Machine-learning estimates, not calculations

surrogate r2SCAN run on monoclinic ZrO2, interstitially diffusing Co in charge state +2 finished: migration barrier = 3.15 eV
ML-HSE06 run on monoclinic HfO2 in P21/c, interstitial N beside a Co_i interstitial finished: charge-conserving binding energy for Co_i(0) + N_i(-3) → Co_i–N_i(-3) = 0.57 eV